Estimates, from a fitted model

Each compound, then its ML-estimated work function [eV]
Sr1.92La1.08Mn2O7 = 4.12
hexagonal Co₀.₃Mn₀.₇ [P6₃/mmc] = 4.49
CuGe2 = 4.75
ZrS₁.₂₂Se₀.₇₈ = 5.29
S2 Sb1 = 4.91
Ca₀.₃₈La₀.₆₂B₆ = 2.68
As2 Co2 Hf1 = 4.59
LaSe3 = 4.77
cubic La₀.₅Sr₀.₅B₆ [Pm3̄m] = 2.60
Au2 Br5 = 5.61
B1 H2 = 4.95
NdTe6 = 4.76
Bi2 Ni1 O4 = 5.15
Ba₀.₉₂Eu₀.₀₈ = 2.51
Nd₃.₈₂Ca₁.₁₈Si₄ = 3.01
In1 Mn3 = 4.38
LaSi6 = 4.13
hexagonal Bi1 O1 [P6̄m2] = 4.64
Rb₀.₈Sr₀.₂ = 2.14
Ca1 La2 O6 Sr2 = 3.18
ZrS0.15Te1.85 = 5.10
Hf3 O2 = 3.63
cubic Ta₀.₉₇Mo₀.₀₃ [Im3̄m] = 4.30
RuS₁.₈₆₂₄Se₀.₀₅₇₆ = 5.02